Estimates, from a fitted model

Columns: ML-estimated bulk modulus [GPa]; ML-estimated thermal conductivity [W/(m K)]; ML-estimated highest zone-centre phonon frequency [cm⁻¹]; ML-estimated average atomic volume [Å³]; ML-estimated formation enthalpy per atom [eV/at.]
tantalum molybdenum carbide Ta0.9Mo0.1C0.99, 344, 32, 674, 10.96, -0.68
TmP, 99, 10, 238, 21.8, -1.7
Ge7Ru3, 158, 4.3, 304, 15.74, -0.25
neodymium aluminum carbide NdAlC2 [Cc], 126, 7.9, 933, 14.28, -0.41
SeTaRh, 156, 2.8, 256, 16.68, -0.56
TiNbAl0.85Sn0.15C, 168, 24, 642, 14.12, -0.69
calcium niobium rhodium oxide CaNb2Rh2O9, 164, 2.6, 809, 11.35, -2.3
intermetallic Na3Pt2, 54, 47, 233, 20.9, -0.27
diphosphorus trisulfide, 13.7, 2.9, 557, 23.1, -0.25
KYSe2, 39.5, 3.2, 198, 28.6, -2.0
P2O, 16.1, 13, 814, 19.51, -0.9
Li2SbGeO5 [P4/nmm], 85, 5.1, 830, 11.06, -2.1
silver copper bismuth iodide Ag0.5525Cu0.0975Bi0.45I2, 15.1, 0.26, 160, 37.0, -0.37
gadolinium palladium nickel boride GdPd0.75Ni2.25B0.44 [Pm-3m], 139, 16, 424, 14.35, -0.53
intermetallic Ir4Ru, 338, 120, 199, 13.96, -0.01
MgSe0.7O0.3, 76, 3.4, 419, 17.74, -1.9
Li3AgGeO4, 73, 2.3, 818, 11.27, -1.9
Ni4O, 181, 28, 410, 10.40, -0.32
intermetallic Nb2GaPd3, 197, 16, 256, 15.48, -0.44
strontium zinc telluride Sr3ZnTe4, 36.7, 1.3, 165, 33.6, -1.6
LiCaBr3, 22.3, 0.8, 255, 27.2, -2.2
ytterbium nickel sulfide Yb2NiS4, 74, 1.8, 345, 19.76, -1.6
erbium palladium lead germanide ErPdPb0.85Ge0.15, 96, 11, 191, 21.5, -0.8
Mg3NiS4, 72, 3.1, 370, 17.14, -1.4
intermetallic BaMg2Ga2, 38.7, 19, 242, 25.8, -0.36
CN3, 12.5, 7.8, 2580, 12.41, 0.59
HoGe2Rh2, 140, 19, 295, 17.15, -0.9
NaMg3Cr6HO13, 166, 4.9, 940, 10.02, -2.5
Tl4Si24, 88, 13, 502, 20.5, 0.08
BIr2, 332, 27, 515, 11.82, -0.13
Li2Cu(TiO3)2, 116, 2.7, 813, 10.17, -2.6
Sr10(PO4)6(OH)2 [P63/m], 81, 1.7, 1664, 13.64, -3.1